These calculated values have been blurred a little, so none is exact

Compound	Space group	System	Theory	Remark	Result
4H-SiC	-	C on Si's site next to interstitial O	approximate HSE06	C_Si–O_i can rearrange into a lower defect; at or just beyond a band edge in HSE06	thermodynamic charge transition level (0/-2) from the valence band 3.16 eV
monoclinic Ga2O3	-	iron atom occupying a gallium site paired with an indium atom occupying a gallium site	approximate HSE06	-	position of the 0/-1 level above the VBM 3.82 eV
monoclinic HfO2	-	N_O substitution	approximate HSE06	-	ε(+4/+2) referenced to the valence band edge 1.74 eV
α-quartz SiO2	P3221	single S atom replacing O immediately neighbouring the Cu interstitial	approximate HSE06	S_O–Cu_i(+2) is lower with its parts further apart	transition level for +2/+1 relative to the VBM 0.91 eV